Machine-learning estimates, not calculations

compound & functional & remark & work of separation [J/m2] \\
\hline
N-terminated Ta₂N(1̄21̄1) (ε-Fe2N type)–AgMg(110) interface & ML-predicted r2SCAN+rVV10 & this method has passed no lab check, and failed one on pairs that react & 2.01 \\
Sr₂TiO₄(110) [I4/mmm]/NbBO₄(100) [I4₁/amd] junction & ML-predicted r2SCAN+rVV10 & - & 1.85 \\
Nb₂Se(100) [C2/m]/ScF₃(110) [Pm3̄m] junction & ML-predicted r2SCAN+rVV10 & this method failed a lab check: work of separation & 0.6 \\
TiRu(100) [Pm3̄m]/HfTe₂(0001) [P3̄m1] junction & ML-predicted r2SCAN+rVV10 & - & 1.67 \\
V₂C(111) (ζ-Fe2N type)–Rh(111) interface & ML-predicted r2SCAN+rVV10 & this method has passed no lab check, and failed one on pairs that react & 4.67 \\
Ta₃S₂(010) [Aem2]/GeTe(111) [Fm3̄m] junction & ML-predicted r2SCAN+rVV10 & this method failed a lab check: work of separation & 0.37 \\
BeO(101̄0) [P6₃mc]/Sr₂Sn(101) [Pnma] junction & ML-predicted r2SCAN+rVV10 & - & 1.02 \\
PbWO₄(001) (scheelite type)–Ni(001) interface & ML-predicted r2SCAN+rVV10 & this method failed a lab check: a work of adhesion's change between two substrates & 1.34 \\
Pm-3m TbMg(110) on R-3m CsICl2(01-12) & ML-predicted r2SCAN+rVV10 & this method failed a lab check: work of separation & 2.26 \\
Immm Ti3B4(001) on Pmc21 AlGaN2(010) [wurtzite (10-10)] & ML-predicted r2SCAN+rVV10 & this method failed a lab check: work of separation & 2.56 \\
Pd₃Sn(111) [Pm3̄m]/LiNbO₂(0001) [P6₃/mmc] junction & ML-predicted r2SCAN+rVV10 & this method failed a lab check: work of separation & 1.18 \\
FePt(001) [P4/mmm]/RuAs₂(101) [Pnnm] junction & ML-predicted r2SCAN+rVV10 & this method failed a lab check: work of separation & 3.45 \\
Nb₃B₄(001) [Immm]/Ti₃AlC(110) [Pm3̄m] junction & ML-predicted r2SCAN+rVV10 & - & 4.52 \\
LiF(100) [Fm3̄m]/NaF(100) [Fm3̄m] junction & ML-predicted r2SCAN+rVV10 & - & 0.27 \\
Cs₂PbCl₆(110) [Fm3̄m]/ZrS₃(001) [P2₁/m] junction & ML-predicted r2SCAN+rVV10 & - & 0.17 \\
ZrB₁₂(100) [Fm3̄m]/AgTcO₄(001) [I4₁/a] junction & ML-predicted r2SCAN+rVV10 & this method failed a lab check: work of separation & 2.28 \\
La(001) on Al-ended Ti2AlC(0001) (211 MAX structure) & ML-predicted r2SCAN+rVV10 & this method has passed no lab check, and failed one on pairs that react & 1.95 \\
Fe(111) [Im3̄m]/Ni₃Sn₄(001) [C2/m] junction & ML-predicted r2SCAN+rVV10 & - & 3.12 \\
CoPt(100) [P4/mmm]/Ta₂C(101̄0) [P3̄m1] junction & ML-predicted r2SCAN+rVV10 & - & 5.41 \\
SiO₂(101̄0) [P3₂21]/Nb₂O₅(001) [C2/c] junction & ML-predicted r2SCAN+rVV10 & - & 2.1 \\
Ti₅Si₃(101̄1) [P6₃/mcm]/MgI₂(0001) [P3̄m1] junction & ML-predicted r2SCAN+rVV10 & this method failed a lab check: work of separation & 0.48 \\
Nb₅B₆(010) [Cmmm]/Mn₂Au(001) [I4/mmm] junction & ML-predicted r2SCAN+rVV10 & - & 4.96 \\
Ge(111) [Fd3̄m]/MgI₂(0001) [P3̄m1] junction & ML-predicted r2SCAN+rVV10 & - & 0.35 \\
TlI(010) [Cmcm]/RbO(011) [Immm] junction & ML-predicted r2SCAN+rVV10 & - & 0.31 \\
TiAl(101) on Na2O(111) (antifluorite structure) & ML-predicted r2SCAN+rVV10 & this method failed a lab check: a work of adhesion's change between two substrates & 0.5 \\
Ru(101̄0) [P6₃/mmc]/YbIn(110) [Pm3̄m] junction & ML-predicted r2SCAN+rVV10 & - & 3.43 \\
Pd(111) [Fm3̄m]/WC(112̄0) [P6̄m2] junction & ML-predicted r2SCAN+rVV10 & - & 4.52 \\
Fm-3m SrF2(110) on Pca21 HfO2(110) & ML-predicted r2SCAN+rVV10 & - & 1.3 \\
Im-3m Mo(110) on Cmc21 MoP2(021) & ML-predicted r2SCAN+rVV10 & - & 3.73 \\
P-3m1 ZrTe2(0001) on R-3m RbHoO2(10-11) & ML-predicted r2SCAN+rVV10 & this method failed a lab check: work of separation & 0.33 \\
TiGe₂(111) [Fddd]/NiS(112̄0) [R3m] junction & ML-predicted r2SCAN+rVV10 & - & 1.38 \\
ScAs(100) [Fm3̄m]/TlInS₂(0001) [P6₃/mmc] junction & ML-predicted r2SCAN+rVV10 & this method failed a lab check: work of separation & 0.36 \\